Approximate values from a learned model for known or invented materials (not simulated directly)

[ML-r2SCAN+U] YHf₄Ga₂BO₁₆ [P-1]: effective hole mass = 6.2 mₑ
[ML-r2SCAN+rVV10] Rb₂(IH₃)₄SO₄ [P-42₁c]: effective hole mass = 4.7 mₑ
[ML-r2SCAN meta-GGA] ScSi₄O₉ [P1]: effective hole mass = 18.3 mₑ
[ML-r2SCAN+rVV10] KNaAgCl3 [Cc]: effective hole mass = 3.3 mₑ